orthorhombic YCuSn2 (Cmcm) by ML-r2SCAN => G-modulus 22.8 GPa
C10H18N2O6Zn2 (P21/c) by ML-r2SCAN+rVV10 => G-modulus 9.8 GPa
monoclinic Ce3MnSi3 (Cm) by ML-r2SCAN => G-modulus 44.6 GPa
TiVSn4 (I4/mcm) by ML-r2SCAN => G-modulus 50 GPa
orthorhombic YCoGe (Pnma) by ML-PBEsol => G-modulus 64 GPa
monoclinic Si4H8Cl2NiO2 (C2/c) by ML-r2SCAN+rVV10 => G-modulus 5.9 GPa
YLu2Mg3Al2Co4 (P4/mmm) by ML-r2SCAN => G-modulus 48.6 GPa
tetragonal Lu3InSn3C5 (I-4) by ML-r2SCAN => G-modulus 47.7 GPa
cubic NbRu3 (Pm-3m) by ML-r2SCAN => G-modulus 134 GPa
orthorhombic Li2La3Ga9 (Immm) by ML-r2SCAN => G-modulus 45.6 GPa
rhombohedral NiCoCrNbO6 (R3) by ML-r2SCAN+rVV10 => G-modulus 85 GPa
YPd6Sb (Fm-3m) by ML-r2SCAN => G-modulus 53 GPa
tetragonal Ta8Nb4Pt43Rh7 (P4/mmm) by ML-r2SCAN => G-modulus 106 GPa
orthorhombic CuCoPdS4 (Imma) by ML-r2SCAN => G-modulus 51 GPa
monoclinic LaHfO2(AsO4) (P2/c) by ML-r2SCAN+rVV10 => G-modulus 51 GPa
rhombohedral Mg2Ni3P (R-3m) by ML-r2SCAN+rVV10 => G-modulus 81 GPa
NaInGeS4 (I222) by ML-r2SCAN+rVV10 => G-modulus 11.0 GPa
orthorhombic Ta3V3Pt2 (Pmm2) by ML-r2SCAN => G-modulus 114 GPa
orthorhombic Sr4TiOsO8 (Cmmm) by ML-r2SCAN => G-modulus 70 GPa
cubic GaBe (P213) by ML-r2SCAN => G-modulus 48.0 GPa
monoclinic Pd6AuIn2 (C2/m) by ML-r2SCAN => G-modulus 42.2 GPa
tetragonal Pd2ZrPt4Ge3 (P-4m2) by ML-r2SCAN => G-modulus 36.7 GPa
orthorhombic MgSc4NiAgRh (Pmm2) by ML-r2SCAN => G-modulus 32.1 GPa
Zr2Sn (Cmcm) by ML-r2SCAN => G-modulus 46.7 GPa